# Predictions of a model fitted to DFT for materials that may not exist

Ta2Se/1L-WSi2N4 was studied in ML-r2SCAN+rVV10, where its unrelaxed work of separation equals 0.35 J/m².
In5Se26Sn46Te23 glass was studied in ML-r2SCAN meta-GGA (remark: a learned potential made the glass), where its static dielectric constant equals 36.2.
a MoP2(021) (Cmc2_1)/Rb2TeCl6(111) (Fm-3m) junction was studied in ML-r2SCAN+rVV10 (remark: this method failed a lab check), where its work of separation equals 0.30 J/m².
monolayer Bi2Se3 on RuAl(110) was studied in ML-r2SCAN+rVV10, where its unrelaxed work of separation equals 3.25 J/m².